Properties predicted by machine learning for possibly hypothetical materials:

With ML-r2SCAN and r2SCAN+rVV10, we obtain for C6H4CaN2O5 (P21/c) an ε_∞ of 2.90.
With ML-r2SCAN+rVV10, we obtain for a-Si₀.₅Al₀.₅O₁.₇₅ (remark: a learned potential made the glass) a density ρ of 2.58 g/cm^3.
Calculations on Cs₁₄Sn₃Se₇ (Pm, no. 6) with ML-r2SCAN+rVV10 yield an estimated band-gap energy of 0.48 eV.
Calculations on a-Al₀.₄₄Ti₀.₂₈Hf₀.₂₈O₁.₇₈ with ML-r2SCAN with HSE06's shift (remark: a learned potential made the glass; this method failed a lab check) yield an estimated Tauc bandgap E_g of 4.33 eV.
Calculations on KGa₃(112) (I-4m2) on Si₂N₂O(100) (Cmc2₁) with ML-r2SCAN+rVV10 (remark: this method failed a lab check) yield a work of interfacial separation of 2.39 J m⁻².
With ML-r2SCAN, we obtain for Pd₂₀Sb₇ (0001) (R-3, no. 148) an E_surf of 1.20 J m⁻².
With ML-r2SCAN+rVV10 with HSE06 band edges, we obtain for Mg(10-10)/ZrSe₂ monolayer (remark: this method failed a lab check) an n-type Schottky barrier height of 0.21 eV.
With ML-r2SCAN with hybrid band edges, we obtain for amorphous Y₂O₃ on a 4H-SiC substrate (remark: a learned potential made the glass; this method failed a lab check) a conduction band offset (Y₂O₃ minus 4H-SiC) of -0.21 eV.
With ML-r2SCAN+rVV10, we obtain for a-Te₀.₆₇Zn₀.₂₈Y₀.₀₅O₁.₇ (remark: a learned potential made the glass) a formation energy of -1.34 eV atom⁻¹.
With ML-r2SCAN+rVV10, we obtain for CsAgI2 (Cmc21) an electron effective mass m* of 0.31 m_0.
Calculations on ScRu on amorphous ZrO2 with ML-r2SCAN (remark: a learned potential made the glass) yield an unrelaxed W_sep of 4.12 J m⁻².
Calculations on Cu(001)/rutile-structured SiO₂(100) with ML-r2SCAN+rVV10 (remark: this method failed a lab check) yield a work of separation (WoS) of 0.40 J m⁻².